These calculated values have been blurred a little, so none is exact.

The table lists the approximate r²SCAN most negative segregation energy for Tc in W at 400 K as -0.9 eV.
With approximate r²SCAN, the most negative segregation energy for gold containing dissolved beryllium at 800 kelvin is -1.3 eV.
For Sb in Ir at 750 K, the most negative segregation energy at the approximate r²SCAN level of theory is -1.19 eV.
At the approximate r²SCAN level, the most negative segregation energy for Ru in hcp Co at 450 K is about -0.38 eV.
The most negative segregation energy that approximate r²SCAN assigns to titanium containing dissolved germanium at 850 kelvin is -0.23 eV.
As for ruthenium containing dissolved osmium at 400 kelvin, the most negative segregation energy with approximate r²SCAN comes out at about -0.08 eV.
Going by approximate r²SCAN, the most negative segregation energy for iridium containing dissolved scandium at 750 kelvin should be about -1.31 eV.
